Surrogate-model predictions for materials that may not exist (not simulated directly)

monolayer GaSe/Ir (100) interface
functional: ML-r2SCAN+rVV10 with HSE06 band edges
remark: this method failed a lab check
electron barrier: 1.11 eV

Li2CO3 (001) covered by Ni (001)
functional: ML-r2SCAN+rVV10 with HSE06 band edges
electron barrier: 3.75 eV

Sr2CaTeO6 [Fm-3m, No. 225], substitutional Sb on the Te site
functional: ML-r2SCAN with HSE06 band edges
remark: further charges may be stable
transition level above valence band (0/-1): 1.13 eV

ZnSbO(PO4) [C2/c, No. 15]
functional: ML-r2SCAN+U+rVV10
estimated band gap: 3.65 eV